ML estimates for real and hypothetical materials:

[ML-r²SCAN] FePSe [P213]: ħω_p = 1.61 eV
[ML-r²SCAN+rVV10] Ca8Bi5Sn [I-4]: ħω_p = 1.32 eV
[ML-r²SCAN+U] Sr3Fe2RhO9 [P-3m1]: ħω_p = 1.39 eV
[ML-r²SCAN] La2Ni4AlGa3 [P-4m2]: ħω_p = 4.02 eV
[ML-r²SCAN] Sr2NiRhSi2 [P1]: ħω_p = 2.61 eV
[ML-r²SCAN] La3Mg2Ag [P4/mmm]: ħω_p = 3.21 eV
[ML-r²SCAN] SrAg4Al9 [I-4m2]: ħω_p = 4.18 eV
[ML-r²SCAN] YNbBi2IrAu [Cmc21]: ħω_p = 1.35 eV
[ML-r²SCAN] TaNb7In8Sn8 [P-6m2]: ħω_p = 2.46 eV
[ML-r²SCAN] Zr3Cu2 [P4/mmm]: ħω_p = 3.58 eV
[ML-r²SCAN] La4Hf8Al5Sn [C2/m]: ħω_p = 1.94 eV
[ML-r²SCAN] Sr3FePt2Rh2 [P3m1]: ħω_p = 2.95 eV
[ML-r²SCAN] P8Zn2In [C2/m]: ħω_p = 2.11 eV
[ML-r²SCAN] ZnPdPtIn [F-43m]: ħω_p = 7.96 eV
[ML-r²SCAN] Cs2Zr5Ag3SnBi5 [Cmme]: ħω_p = 2.35 eV
[ML-r²SCAN] Sc3RhB7 [Cmcm]: ħω_p = 2.51 eV
[ML-r²SCAN] Y4VCo5 [P-43m]: ħω_p = 2.46 eV
[ML-r²SCAN] La3YAl8 [P3m1]: ħω_p = 3.22 eV
[ML-r²SCAN] HfTaMnRu [P4mm]: ħω_p = 3.35 eV
[ML-r²SCAN] Mg4PtAu3 [F222]: ħω_p = 6.59 eV
[ML-r²SCAN] Ca2IrFeN [P4/mmm]: ħω_p = 2.98 eV
[ML-r²SCAN] LaHfMo17 [R3m]: ħω_p = 4.30 eV
[ML-r²SCAN] Pd4Pt4Ga [I4/mmm]: ħω_p = 5.64 eV
[ML-r²SCAN] HfTi3CoBi [P-6m2]: ħω_p = 2.32 eV